# Learned estimates of DFT results for real and hypothetical materials (not first-principles results)

crystal & symmetry & functional & ρλ along the most favorable axis [×10⁻¹⁶ Ω m²] \\
\hline
Sr4Zn5Ge2 & P2/m & ML-r²SCAN & 18 \\
W4Cr3 & Fddd, orthorhombic & ML-r²SCAN & 13 \\